These calculated values have been blurred a little, so none is exact

rhombohedral perovskite LaAlO3, 1NN complex of Hf on the Al sublattice with a single O vacancy / approximate HSE06 / ε(+3/+2) − E_V: 2.88 eV
zinc-blende SiGe in F-43m, C on Si's site next to interstitial H, an ordered alloy / approximate HSE06 (remark: C_Si–H_i can rearrange into a lower defect; C_Si(0) can rearrange into a lower defect) / binding energy of the neutral pair: 1.42 eV
wurtzite ZnO, N_O-S_O complex / approximate HSE06 (remark: N_O–S_O can rearrange into a lower defect) / binding energy (positive if they attract) (N_O(-1) + S_O(0) → N_O–S_O(-1)): 0.44 eV
wurtzite AlN, Y_Al substitutional defect as a nearest neighbour of the Zr-on-Al substitution / approximate HSE06 / binding energy (Fermi level at the conduction band's bottom): 0.49 eV
α-Al2O3 in R-3c, Ge on Al's site next to a vacancy of Al / approximate HSE06 (remark: Ge_Al–v_Al can rearrange into a lower defect) / -1/-2 level below the conduction band minimum: 6.84 eV
polar orthorhombic HfO2, nearest-neighbor pair of a H_i interstitial and a N atom occupying an O site / approximate HSE06 / reaction energy gain for N_O(+3) + H_i(+1) → N_O–H_i(+4): -0.37 eV
diamond cubic Si in Fd-3m, Au on Si's site next to P on Si's site / approximate HSE06 (remark: at or just beyond a band edge in HSE06) / -1/-2 charge-state transition energy above the VBM: 0.83 eV
4H-SiC in P63mc, complex of an As_Si substitution and a vacant Si site / approximate HSE06 (remark: As_Si–v_Si(+1) can rearrange into a lower defect; As_Si–v_Si(0) can rearrange into a lower defect; As_Si–v_Si can rearrange into a lower defect) / transition level below conduction band (+1/0): 2.67 eV
monoclinic ZrO2 in P21/c, N on O's site next to Y on Zr's site / approximate HSE06 / binding energy (positive if they attract) (N_O(+2) + Y_Zr(-1) → N_O–Y_Zr(+1)): 0.73 eV
bixbyite Y2O3, Si replacing an Y atom / approximate HSE06 / thermodynamic +1/-1 level above the valence band: 4.93 eV
rock-salt MgO, complex of one Na atom in place of a host Mg atom and a single Na atom replacing Mg at nearest-neighbour separation / approximate HSE06 / Fermi-level-dependent binding energy at the conduction band's bottom: -0.46 eV
HfSiO4, diffusing Sn interstitials with charge 0, zircon-type / approximate HSE06 (remark: The lowest form's or the saddle's largest moves, in the smaller cell and then in HSE06, add up to over 0.8 Å, so HSE06's value is less sure) / energy barrier for diffusion (excluding formation) (along [0 0 1]): 0.02 eV
zinc-blende AlAs, As vacancy next to substitutional O on the As site / approximate HSE06 (remark: the host may rearrange around O_As–v_As(+1); O_As–v_As can rearrange into a lower defect) / defect-pair binding energy for O_As(+1) + v_As(0) → O_As–v_As(+1): 0.72 eV
wurtzite GaN in P63mc, Mg_Ga-Mg_Ga complex / approximate HSE06 / binding energy (Fermi level at the conduction band's bottom): -0.66 eV
diamond-cubic Ge in Fd-3m, V_Ge vacancy beside N at a Ge site / approximate HSE06 / binding energy in the neutral charge state: 1.52 eV
zinc-blende GaAs, C on the As site paired with Cu at a Ga site / approximate HSE06 / binding energy when E_F lies at mid-gap: -0.74 eV
zinc-blende InP, extra H atom between lattice sites paired with the N-on-P substitution at nearest-neighbour distance / approximate HSE06 / energy gain upon N_P(0) + H_i(+1) + e⁻ → N_P–H_i(0): 1.35 eV
β-Ga2O3 in C2/m, one N atom in place of a host O atom in the first coordination shell of one Al atom in place of a host Ga atom / approximate HSE06 (remark: Al_Ga–N_O(+3) has rearranged away from the named sites) / location of ε(+3/+1) above the valence band edge: 0.67 eV
HfZrO4 in Pc, substitutional Mg on the Hf site paired with substitutional C on the O site at nearest-neighbour distance, an ordered alloy / approximate HSE06 / -1/-2 thermodynamic level (from VBM): 3.31 eV
anatase TiO2, F_O-V_O pair / approximate HSE06 / binding energy (attraction positive) for F_O(+1) + v_O(+2) → F_O–v_O(+3): 0.04 eV
Ir, substitutional Cr on the Ir sublattice diffusing with a Ir vacancy, fcc / approximate r2SCAN / migration enthalpy (in all three dimensions): 2.91 eV
bixbyite In2O3 in Ia-3, Hf substituting for In next to Ti on the In site / approximate HSE06 / binding energy of the pair in charge state +2: -0.21 eV
h-BN in P63/mmc, B substituting for N with Be occupying one B site as its nearest neighbour / approximate HSE06 (remark: B_N–Be_B(+3) may not be converged; B_N–Be_B(+1) may not be converged) / position of the +3/+1 level above the VBM: 1.69 eV
C in Fd-3m, substitutional Ge on the C sublattice beside Al substituting for C / approximate HSE06 / transition level above valence band (0/-1): 2.99 eV
α-quartz SiO2 in P3221, first-neighbour pair formed by one Sn atom in place of a host Si atom and a single O interstitial / approximate HSE06 / association energy for Sn_Si(0) + O_i(+1) → Sn_Si–O_i(+1): 0.6 eV
InGaAs2, diffusing Br interstitials in the +1 charge state, ordered zinc-blende / approximate r2SCAN / kinetic barrier to long-range diffusion (within the (0 0 1) plane): 1.15 eV
tungstenite (WS2) in P63/mmc, C_S-Re_W complex / approximate HSE06 / transition level above valence band (0/-1): 1.11 eV
zinc-blende BAs, -3 state of Y_B with a neighbouring V_B / approximate r2SCAN (remark: In r2SCAN the search met a form with two or more host atoms on other elements' sites, 1.8 eV under the path's top) / migration enthalpy (in all three dimensions): 2.73 eV
GeO2 in P42/mnm, migration of interstitial Cr, rutile, charge +3, unpaired electrons: 3 / approximate r2SCAN / migration energy (along [1 0 0]): 1.82 eV
rutile SnO2, Zn_Sn substitutional defect next to the N_O substitutional defect / approximate HSE06 / 0/-2 transition level relative to the CBM (downward): 0.74 eV
ZnS in F-43m, vacancy-mediated magnesium diffusion, zinc-blende, on Zn's site, paired with a vacancy of Zn, charge -2 / approximate r2SCAN / hopping barrier for long-range diffusion (in all three dimensions): 1.33 eV
ZnSe in F-43m, migration of interstitial Ni, zinc-blende, charge 0 / approximate HSE06 / activation energy for migration (in all three dimensions): 0.06 eV